Machine-learning estimates, not calculations

According to ML-predicted r2SCAN+rVV10, NaF(100) on a MgGeAs2(110) substrate has a work of separation of 0.29 J/m².
According to ML-predicted r2SCAN+rVV10, FePd(101) on a ZrS(001) substrate has a work of separation of 1.41 J/m².
At the ML-predicted r2SCAN+rVV10 level, P6/mmm YSi2(10-10) on R-3m NaYS2(10-14) (remark: this method failed a lab check: work of separation) shows a work of separation of 0.68 J/m².
According to ML-predicted r2SCAN+rVV10, Pt3Sn(111) on SiO2(100) (rutile structure) (remark: this method failed a lab check: a work of adhesion's change between two substrates) has a work of separation of 0.43 J/m².